Machine-learning estimates, not calculations

With ML-estimated r²SCAN+rVV10, we obtain for Fm-3m CoSi2(110) on Fm-3m PaN(100) an interfacial work of separation of 2.8 J m⁻².

Calculations on P2/c GdTaO4(010) on P-3m1 Nd2O2S(0001) with ML-estimated r²SCAN+rVV10 yield an interfacial work of separation of 1.3 J m⁻².

With ML-estimated r²SCAN+rVV10, we obtain for P63/mmc NbSe2(0001) on Fm-3m Li2Te(111) (remark: this method failed a lab check: work of separation) an interfacial work of separation of 0.4 J m⁻².

With ML-estimated r²SCAN+rVV10, we obtain for Cmcm HfSi2(010) on P-3m1 SrZn2P2(0001) (remark: this method failed a lab check: work of separation) an interfacial work of separation of 2.3 J m⁻².